Rough figures, taken from calculations and perturbed at random.

We report the approximate r2SCAN with HSE06 band edges n-type barrier height for the interface between Pb and 6H-SiC(0001) (remark: this method failed its lab check) as about 0.91 eV.
[approximate HSE] The association energy (energy cost of separating the pair) for neutral pair from neutral constituents for the complex formed by a tantalum-on-molybdenum substitution and an interstitial hydrogen atom in 2H-MoS2 (P6_3/mmc) is about 2.0 eV.
As for the P_Si defect coordinated to 2 Ge and 2 Si at site 2 in plane 2 of Si0.5Ge0.5/a-Ti0.50(Si,Ge)0.50 junction sample 12, the dopant segregation energy referenced to the bulk with approximate r2SCAN (Ansatz, on VASP's structure) comes out at about -0.42 eV.
Applied to the complex formed by antisite gallium on the arsenic sublattice and a magnesium-on-gallium substitution in GaAs, approximate r²SCAN gives the (1−/2−) CTL above the VBM as about 0.97 eV.
Next is the complex formed by a lithium-on-aluminum substitution and a magnesium-on-aluminum substitution in AlN, where approximate PBE0 puts the association energy (energy cost of separating the pair) for Li_Al^× + Mg_Al^× ⇌ (Li_Al–Mg_Al)^× at about 0.28 eV.
Property: dopant segregation energy referenced to the bulk; system: B substituting for Si in atomic layer 1 (site 2, coordinated by 2 Ti, 2 Ge and 2 Si) in sample 4 of an amorphous Ti0.33(Si,Ge)0.67 contact on Si0.5Ge0.5; approximate r2SCAN (VASP, relaxed) value: about -0.07 eV.
The approximate r²SCAN result for the Em (3D) of vacancy-mediated nitrogen diffusion on the sulfur sublattice in zincblende ZnS (charge state +1) is about 2.40 eV.
This section concerns vacancy-mediated zinc diffusion on the platinum sublattice in Pt, whose activation energy for diffusion in approximate r²SCAN is about 1.67 eV.
